Th₃RhC(010) surface (Cmcm) | ML-r2SCAN meta-GGA | surface energy: 0.96 J/m²